Cr2W2CN in R-3c, N migration by the vacancy mechanism, path: the easiest
functional: ML-r2SCAN on a learned potential's paths
migration barrier: 2.82 eV

Ag7ZnAs2 (silver zinc arsenide) in I4/mmm, tetragonal, Ag diffusion via vacancies, path: the easiest
functional: ML-r2SCAN on a learned potential's paths
migration barrier: 0.24 eV

LiHfS2 in Fd-3m, S migration by the interstitial mechanism, path: the easiest
functional: ML-r2SCAN on a learned potential's paths
migration barrier: 0.39 eV

Ra4HfO6 (radium hafnium oxide) in R-3c, rhombohedral, O diffusion via vacancies, ion charge: -2, path: the easiest
functional: ML-HSE06 on a learned potential's paths
migration barrier: 0.53 eV

intermetallic Fe2Co2BiRh10 in C2/m, monoclinic, Rh diffusion via vacancies, path: the easiest
functional: ML-r2SCAN on a learned potential's paths
migration barrier: 1.58 eV

Cs8Ga2SnSb5As in Fd-3m, cubic, Cs diffusion via vacancies, ion charge: 3, path: the easiest
functional: ML-r2SCAN+rVV10 on a learned potential's paths
migration barrier: 0.40 eV

Bi2S3 (bismuth sulfide) in R-3m, rhombohedral, S diffusion via vacancies, ion charge: -2, path: the easiest
functional: ML-HSE06 on a learned potential's paths
migration barrier: 0.99 eV

Rb2Bi2(SeO3)3F2 in Cm, monoclinic, interstitial F (F_i) diffusion, ion charge: -1, path: the easiest
functional: ML-HSE06 on a learned potential's paths
migration barrier: 0.31 eV